{"compound": "MnInSi", "space_group": "P21", "system": "(001) slab", "method": "an ML model of the study of adsorption in HSE06+D4 (starting from r2SCAN's structures)", "adsorption energy of H by HSE06+D4 [eV]": -0.15}
{"compound": "Ta3Ti12IrRu", "space_group": "P-3m1", "method": "ML-DFT-r2SCAN", "shear modulus [GPa]": 46.1}
{"compound": "ScSe on diamond(110)", "method": "ML-DFT-r2SCAN", "interface energy [J/m²]": 3.53}
{"compound": "Sr4ZnGa3P6Pd2", "space_group": "R-3", "method": "ML-DFT-r2SCAN", "formation energy [eV/atom]": -0.90}
{"compound": "Ir2MnMg", "space_group": "Fm-3m", "system": "(111) slab", "method": "ML-DFT-r2SCAN", "surface energy [J/m2]": 2.51}
{"compound": "Heusler Ir2MnGa", "system": "Ga and Mn on each other's sites, charge: 0", "method": "ML-DFT-r2SCAN", "energy to exchange two nearby atoms [eV]": 0.42}
{"compound": "amorphous La60Zr40 (at.%, 2.853 g/cm3)", "method": "ML-DFT-r2SCAN", "remark": "a learned potential made the glass", "static dielectric constant": 17.7}
{"compound": "S14H12F2MgO6", "space_group": "P21/c", "method": "ML-DFT-HSE06", "predicted band gap [eV]": 3.97}